Predictions of a model fitted to DFT:

crystal & theory & result \\
\hline
cubic KMgF3 (110)/orthorhombic antiperovskite Ca3AsN (001) heterojunction, coincidence cell 2 & ML-r²SCAN+rVV10 with HSE06 band edges & ΔE_v (KMgF3 relative to Ca3AsN) -7.25 eV \\
Pnna GeAsSe(001) on Fm-3m Cs2ZrCl6(100), fit 2 & ML-r²SCAN+rVV10 with HSE06 band edges & ΔE_v (GeAsSe relative to Cs2ZrCl6) 0.87 eV \\